Machine-learning estimates, not calculations

estimated r²SCAN+rVV10 predicts that a bcc W(110)/monoclinic YNbO₄(010) junction (remark: this method failed a lab check: work of separation) has a work of separation per unit area of 1.43 J/m2. estimated r²SCAN+rVV10 predicts that a tetragonal TiAl₃(001)/hexagonal Nd(0001) junction has a work of separation per unit area of 2.62 J/m2. estimated r²SCAN+rVV10 gives P-31m SrSb2O6(10-12) on Pm-3m TlCl(100) a work of separation per unit area of 0.45 J/m2. estimated r²SCAN+rVV10 gives a cubic LuMg(100)/tetragonal BiOF(001) junction (remark: this method failed a lab check: work of separation) a work of separation per unit area of 1.79 J/m2. estimated r²SCAN+rVV10 predicts that a fcc Th(100)/monoclinic TiO(20-1) junction has a work of separation per unit area of 1.84 J/m2. estimated r²SCAN+rVV10 gives a cubic Ir(100)/hexagonal Sc₅Si₃(10-10) junction a work of separation per unit area of 5.57 J/m2. estimated r²SCAN+rVV10 predicts that a fcc Pt(100)/fcc Rh(110) junction has a work of separation per unit area of 4.34 J/m2. estimated r²SCAN+rVV10 predicts that a cubic LaCd(100)/trigonal MgAl₂C₂(10-11) junction (remark: this method failed a lab check: work of separation) has a work of separation per unit area of 1.66 J/m2. estimated r²SCAN+rVV10 predicts that a bcc V(100)/zinc-blende ZnTe(100) junction (remark: this method failed a lab check: work of separation) has a work of separation per unit area of 2.22 J/m2. estimated r²SCAN+rVV10 predicts that an orthorhombic Ru₂Si(010)/antiperovskite Ti₃AlN(110) junction has a work of separation per unit area of 5.01 J/m2. estimated r²SCAN+rVV10 predicts that an orthorhombic SrSn(111)/bcc W(100) junction has a work of separation per unit area of 2.48 J/m2. estimated r²SCAN+rVV10 gives a hexagonal Co(0001)/cubic CoSi₂(110) junction a work of separation per unit area of 4.37 J/m2. estimated r²SCAN+rVV10 gives a rhombohedral LaAlO₃(01-12)/α-B₆O(01-12) junction a work of separation per unit area of 2.64 J/m2. estimated r²SCAN+rVV10 predicts that a fcc Ni(111)/cubic ScNiBi(110) junction (remark: this method failed a lab check: work of separation) has a work of separation per unit area of 2.99 J/m2. estimated r²SCAN+rVV10 gives Fm-3m ScSb(100) on P42/nmc ZrO2(001) (remark: this method failed a lab check: work of separation) a work of separation per unit area of 0.92 J/m2. estimated r²SCAN+rVV10 predicts that a MoSi2-type TaNi₂(110)/WC-type ZrTe(11-20) junction has a work of separation per unit area of 2.47 J/m2.